# ML estimates for possibly hypothetical materials (not calculations)

At the ML-HSE06 hybrid DFT level, Sr(SCN)F (space group Pnma) shows an ε_∞ of 2.94.
At the ML-HSE06 hybrid DFT level, SrCu4O3 (space group Pbcn) shows an ε_∞ of 4.86.
According to ML-r2SCAN meta-GGA, Ag2Ge4Mo6O21 (space group R3) has an electronic contribution to the dielectric constant from r2SCAN of 5.55.
According to ML-r2SCAN meta-GGA, CdCo2Se4 (space group Fd-3m) has an ε_∞ of 14.7.